Estimates, from a fitted model

Table. ML-estimated second-order elastic constant C11 [GPa].
La2ZnO4: 193
AlCr2Ga2As3P4: 168
FeRb2Cl4: 37.1
Mo3Sb1.4Se5.6: 128
V2Fe4O9 (P-3c1, trigonal): 238
FeHfCa2F10: 136
OsInHf: 269
Co0.9Ni0.1: 279
Mn2.43Fe0.47Ca0.12Al1.98Si3O11.99S0.01: 305
RbCsBr2: 33.0
Pb2WO6: 137
FeP0.99O0.01: 365
Mn3.8Ge0.2: 173
SnCd2: 67
Sn5CoCa: 109
Al2Ir3SO12: 319